Properties predicted by machine learning for possibly hypothetical materials

[ML-HSE06] orthorhombic Ca4N2Te [Cmcm, orthorhombic], point defect Ca(Te) (remark: further charges may be stable): acceptor ionization energy (0/-) = 1.54 eV
[ML-DD-RSH-CAM] KIn5Se8 [C2/m], Se vacancy (remark: further charges may be stable): acceptor ionization energy (0/-) = 1.68 eV